Compound  Symmetry  Case  Functional  Remark  Result
cobalt hydroxybromide  C2/m, #12  -  ML-r²SCAN+U  -  isochoric specific heat at 298 K 0.61 J/(g K)
Pt₃Sb₄Th₃  I4̄3d, #220  -  ML-r2SCAN  -  Young's modulus 125 GPa
AlNi₇  Fm3̄m, #225  -  ML-r2SCAN  -  permittivity at 633 nm (ε1) -11
Eu₃O₆Sc  Cmc2₁, #36  -  ML-r²SCAN and HSE06  -  ionic permittivity 11
Bi₆SiTe₅  C2/m, #12  -  ML-r2SCAN  -  sunlight absorbed by an opaque piece 29 %
Ge₆Ni₂ScTiZr₃  R3̄m, #166  -  ML-r2SCAN  -  volume 17 Å³/atom
BiIrSe₃  Pnma, #62  -  ML-r²SCAN+rVV10  -  vibrational free energy (600 K) -184 meV/atom
Ac₅Te₁₂U₂  C2/m, #12  -  ML-r²SCAN+rVV10  -  predicted band gap with spin-orbit coupling 0.1 eV
AgEuO₆Te  P3̄1c, #163  -  ML-r2SCAN  -  absorption of a small sphere in water (700 to 1350 nm) 7.9 μm²/μm³
Ag₂Au₈Bi₃In₃Pt₃  P3m1, #156  -  ML-r2SCAN  -  absorption of a small sphere in water (400 to 700 nm) 17 μm²/μm³
Pt₃SiY  P4mm, #99  -  ML-r2SCAN  -  states at Fermi level 0.44 per eV per atom
Ag₂GeS₂Se₂Zn  C2, #5  -  ML-r²SCAN+rVV10  -  cohesive energy 3.3 eV/atom
Mg₄O₉Ta₂  C2/m, #12  temperature: 300 K  ML-r2SCAN  -  isochoric heat capacity 2.7 MJ/(m³ K)
BaMo2O4(AsO4)2  P21/c  at 300 K  ML-r2SCAN  -  median lifetime (heat carriers) 5 ps
Ni4SbP  Cmc21  -  ML-r2SCAN  -  lowest plasmon 19 eV
MgNi₂Sb₂  C2/m, #12  -  ML-r2SCAN  -  interband ε2 (1.5 eV) 18
CeIBr2  P6222  -  ML-r²SCAN+rVV10 shifted to the HSE06 gap  -  birefringence at 589 nm 0.08
Ac₆Cu₂Mg₃P₂S₂₂Ti₃  P1̄, #2  -  ML-r²SCAN+rVV10 and r²SCAN  -  electron polaron binding 84 meV
CaCeTeNa  R3m  -  ML-r²SCAN+rVV10  -  mean interband ε2 from 800 to 2500 nm 19
Fd-3m Ca2Ta2O7(110) on Pna21 MgGeN2(010)  -  -  ML-r²SCAN+rVV10  -  interface dipole -0.4 eV
tetragonal BaAu₂O₄ (112) contacted by cubic Co₂MnSi (110)  -  -  ML-r²SCAN+rVV10 with HSE06 band edges  this method failed a lab check  hole barrier 1.8 eV
Sr4Al3In8AgPt2  C2/m  -  ML-r2SCAN  -  Poisson ratio 0.29
CrFe2Co4As4O17  R-3  -  ML-r²SCAN+U  -  net magnetic moment 0.00 μB/atom
CaCo₂GaO₁₂Ta₃  Imma, #74  -  ML-r²SCAN+U  -  distance to the next conduction band of its spin 0.1 eV